| crystal | space group | system | method | remark | result |
|---|---|---|---|---|---|
| BiHgScSe4 | P2/m | - | ML-r2SCAN+rVV10 | - | bulk modulus 39.7 GPa |
| niobium(110) on a disilicon dinitride oxide (110) substrate | - | - | ML-r2SCAN+rVV10 | this method failed a lab check | work of separation 2.55 J/m² |
| AgMg(110) on a lanthanum aluminate (10−14) substrate | - | - | ML-r2SCAN+rVV10 with HSE06 band edges | - | electron barrier 1.06 eV |
| TiAuAl4 | C2/m | - | ML-r²SCAN | - | plasma frequency 4.11 eV |
| amorphous Al37Y26Hf21Ir16 oxide | - | - | ML-r2SCAN+rVV10 | a learned potential made the glass | Young's modulus 127 GPa |
| SrCaSe2 | P4/nmm | Si at an interstitial site, at the defect's most favorable μ limit | ML-r2SCAN+rVV10 with HSE06 band edges | further charges may be stable | formation energy with Fermi level in mid gap 3.37 eV |
| In0.0625Al0.9375As0.1875Sb0.8125/Al0.125Ga0.875As0.75Sb0.25, (001) orientation, at the in-plane lattice constant of GaAs | - | - | ML-HSE06 + spin-orbit coupling | this method failed a lab check | hole barrier from the first layer into the second 0.29 eV |
| CdCu5P4 | Pmmn | (011) surface | ML-BEEF-vdW, on RPBE's structures | - | adsorption energy of S by BEEF-vdW -0.48 eV |
| Zr8Co2Pt | C2/m | - | ML-r²SCAN | - | estimated band gap 0.00 eV |
| Ra(BrO3)2 | Pa-3 | - | ML-r²SCAN | - | estimated band gap 4.96 eV |
| Ag3Sn/4H-SiC(0001) contact | - | - | ML-r²SCAN | - | interface energy 1.80 J/m² |
| PdBi2/1L α-In2Se3 (octahedral indium down) junction | - | - | ML-r2SCAN+rVV10 with HSE06 band edges | this method failed a lab check | electron barrier -0.50 eV |
| ScCe3CN3 | R3m | (01-18) facet | ML-RPBE | - | adsorption energy of H by RPBE -0.62 eV |
| BaZn2Si2O7 | Cmcm | K-for-Ba substitution | ML-DD-RSH-CAM | further charges may be stable | transition level above valence band (0/-1) 2.12 eV |
| Sc3AlSb4 | P-43m | Sb-on-Al antisite | ML-DD-RSH-CAM | further charges may be stable | transition level above valence band (+1/0) 0.83 eV |
| ZrP3S3 | P2_12_12_1 | (0 1 0) facet | ML-r²SCAN | - | ionization energy 5.56 eV |